Rough figures, taken from calculations and perturbed at random

approximate HSE06 predicts that a B_Si substitution paired with a Mn interstitial in silicon (remark: at or just beyond a band edge in HSE06) has an energy of the 0/-1 transition below the conduction band bottom of -0.31 eV.

approximate HSE06 gives an As vacancy beside N at an As site in zinc-blende GaAs (remark: N_As–v_As can rearrange into a lower defect) a transition level below conduction band (+3/+1) of 0.87 eV.

approximate HSE06 predicts that N on O's site next to interstitial Li in α-quartz SiO2 has a +1/0 transition level relative to the CBM (downward) of 5.38 eV.

approximate HSE06 gives O vacancy in InGaZnO4 [P2/m] (an ordered alloy) a transition level below conduction band (+2/0) of 0.28 eV.

approximate HSE06 predicts that the nearest-neighbour configuration of the Ge_Al substitutional defect and C occupying one Al site in α-Al2O3 (remark: C_Al–Ge_Al(-2) has rearranged away from the named sites; the host may rearrange around C_Al–Ge_Al(-2); C_Al–Ge_Al(-3) has rearranged away from the named sites; the host may rearrange around C_Al–Ge_Al(-3)) has a -2/-3 level below the conduction band minimum of 2.1 eV.

approximate HSE06 gives N in place of one S atom paired with O at a S site in molybdenite (MoS2) [P63/mmc] (remark: N_S–O_S(0) has its parts in two layers) a transition level below conduction band (0/-1) of 1.42 eV.

approximate HSE06 predicts that a nearest-neighbor pair of O at a N site and C replacing a N atom in cubic BN (remark: at or just beyond a band edge in HSE06) has a distance of the 0/-2 level below the conduction band of -0.82 eV.